Surrogate-model predictions

ML-r²SCAN+rVV10 run on P-421m AgYTe2(001) deposited on R-3m Ge4As2Te7(0001) finished: work of separation = 0.29 J/m²
ML-r²SCAN+rVV10 run on F-43m CdTe(100) deposited on Pm-3m SrZrO3(100) finished: work of separation = 0.69 J/m²
ML-r²SCAN+rVV10 run on P-3m1 Ba5Ta4O15(0001) deposited on I41/amd BaCu2O2(100) finished: work of separation = 1 J/m²
ML-r²SCAN+rVV10 run on Pm-3m TbZn(110) on Pm-3m FeCo(110) finished: work of separation = 3.43 J/m²
ML-r²SCAN+rVV10 run on Pm-3m VIr3(100) deposited on P-6m2 MoP(0001) finished: work of separation = 6.56 J/m²
ML-r²SCAN+rVV10 run on F-43m InAs(110) deposited on P2/c ScNbO4(110) finished: work of separation = 0.47 J/m²
ML-r²SCAN+rVV10 run on Pm-3m HfRu(100) deposited on C2/m Gd3BiO3(100) (remark: this method failed a lab check: work of separation) finished: work of separation = 3.02 J/m²
ML-r²SCAN+rVV10 run on P4/mbm Ta3B2(110) deposited on P-3m1 MgAl2C2(0001) (remark: this method failed a lab check: work of separation) finished: work of separation = 3.11 J/m²
ML-r²SCAN+rVV10 run on Fd-3m LaNi2(110) deposited on R-3m Ge4As2Te7(0001) (remark: this method failed a lab check: work of separation) finished: work of separation = 1.91 J/m²
ML-r²SCAN+rVV10 run on Fm-3m Pt(110) deposited on Cmcm YGe3(010) finished: work of separation = 5.12 J/m²
ML-r²SCAN+rVV10 run on P6/mmm LaZn5(0001) on Fm-3m Rb2O(110) (remark: this method failed a lab check: work of separation) finished: work of separation = 1.21 J/m²
ML-r²SCAN+rVV10 run on Pmmn TaNi3(010) deposited on F-43m TmNiSb(100) (remark: this method failed a lab check: work of separation) finished: work of separation = 3.75 J/m²
ML-r²SCAN+rVV10 run on CuZn(110)/α-MoB-type MoB(110) (remark: this method has passed no lab check, and failed one on pairs that react) finished: work of separation = 3.06 J/m²
ML-r²SCAN+rVV10 run on P63/mmc NiAs(10-11) deposited on R-3m Sr2NI(0001) (remark: this method failed a lab check: work of separation) finished: work of separation = 0.36 J/m²
ML-r²SCAN+rVV10 run on Fd-3m ScNi2(111) deposited on R-3 NaBiO3(0001) (remark: this method failed a lab check: work of separation) finished: work of separation = 5.25 J/m²
ML-r²SCAN+rVV10 run on P21/c Pt5Se4(001) deposited on F-43m ScPdSb(110) (remark: this method failed a lab check: work of separation) finished: work of separation = 1.8 J/m²
ML-r²SCAN+rVV10 run on Pm-3m LaMg(111) deposited on P6/mmm LaGa2(0001) finished: work of separation = 2.34 J/m²
ML-r²SCAN+rVV10 run on Fm-3m RbH(110) deposited on Fm-3m LiI(111) finished: work of separation = 0.53 J/m²
ML-r²SCAN+rVV10 run on CuPd(110)/andalusite-type Al2SiO5(101) (remark: this method failed a lab check: a work of adhesion's change between two substrates) finished: work of separation = 0.82 J/m²
ML-r²SCAN+rVV10 run on I4/mmm ZrH2(101) on P-6m2 GaSe(0001) (remark: this method failed a lab check: work of separation) finished: work of separation = 0.38 J/m²
ML-r²SCAN+rVV10 run on I4/mcm Nb5Ge3(110) deposited on Pm-3m MgPd(110) finished: work of separation = 2.79 J/m²
ML-r²SCAN+rVV10 run on Fm-3m Au(110) deposited on Pnnm RuP2(010) (remark: this method failed a lab check: work of separation) finished: work of separation = 2.15 J/m²
ML-r²SCAN+rVV10 run on Fm-3m Ca(111) deposited on Pm-3m LaPb3(100) finished: work of separation = 1.58 J/m²
ML-r²SCAN+rVV10 run on P6/mmm YSi2(10-10) on Fm-3m YSe(100) finished: work of separation = 1.56 J/m²